Provenance: each value below was estimated by a machine-learned model emulating the named method, and none was calculated or measured. Some random noise has been added.

The work of separation (relaxed, with the impurity staying on whichever surface gives the lower energy) that surrogate r2SCAN+rVV10 assigns to the Ta(110)/tetragonal zirconia-type ZrO2(001) interface after the addition of 11.6 atoms of Zr per square nanometre (remark: this method failed a lab check: a work of adhesion's change between two substrates) is 2.90 J/m2.
At the surrogate r2SCAN+rVV10 level, the separation energy per unit area (after relaxation, impurity kept on the side that minimizes the energy) for Sc(0001)/W2C(111) (ζ-Fe2N structure) with an amount of O equivalent to 0.21 ML between film and substrate (remark: this method has passed no lab check, and failed one on pairs that react) is 4.0 J/m².
When the Au(111)-on-monoclinic tungsten trioxide-type WO3(001) interface carrying H at 0.87 monolayer coverage (remark: this method failed a lab check: a work of adhesion's change between two substrates) is treated with surrogate r2SCAN+rVV10, the work of separation after relaxation is about 0.6 J/m².
The predicted relaxed interfacial work of separation for a film of Al(111) on C49-type TiSi2(010) with 0.56 ML of Al at the interface (remark: this method has passed no lab check, and failed one on pairs that react), using surrogate r2SCAN+rVV10, is 1.93 J/m2.
Applied to Fe(110) on Pd-ended delafossite-type PdCoO2(0001) with 0.58 ML of H trapped beneath the film (remark: not checked against measurements), surrogate r2SCAN gives the interfacial work of separation (both surfaces relaxed, impurity retained by the one that binds it more strongly) as 3.29 J/m².
According to surrogate r2SCAN+rVV10, the relaxed work of separation (cost per unit area of detaching the film, with the impurity on the more favourable face) for the Os(0001)/B-ended aluminium diboride-type NbB2(0001) stack with 0.44 ML of O between the layers (remark: this method has passed no lab check, and failed one on pairs that react) equals about 1.5 J/m².
Method: surrogate r2SCAN+rVV10; property: relaxed separation energy per unit area; structure: Ag(111)/Ti-ended Mn5Si3-type Ti5Si3(0001) with 12.5 N atoms per square nanometre between film and substrate (remark: this method has passed no lab check, and failed one on pairs that react); value: 1.0 J/m2.
Result for TiSi(210) (FeB structure) covered first with a sheet density of 1.2e15 B atoms per cm² and then with CuAu(101) (remark: this method has passed no lab check, and failed one on pairs that react), surrogate r2SCAN+rVV10 level, work of separation (relaxed, with the impurity staying on whichever surface gives the lower energy): 2.45 J/m2.
The surrogate r2SCAN prediction for the relaxed separation work (lower of the values for leaving the impurity on the film or on the substrate) of RuAl(110) on NiGe(011) (MnP structure) with 1.3e15 Si atoms per square centimetre between them (remark: not checked against measurements) is about 1.8 J/m².
Within the surrogate r2SCAN approximation, the relaxed adhesion energy (work per area to split the interface, minimized over which surface keeps the impurity) for bixbyite-type Sc2O3(110) coated with Fe(110), with Cl at a dose of 1.0e15 cm^-2 at the boundary (remark: not checked against measurements) takes the value 0.03 J/m².
Next is NiAl(110) on Ti5Si3(10-10) (Mn5Si3 structure) with 1.2e15 N atoms per square centimetre where the two meet (remark: not checked against measurements), where surrogate r2SCAN puts the film-substrate work of separation (including relaxation, with the impurity remaining on the surface where it is more stable) at 1.4 J/m².
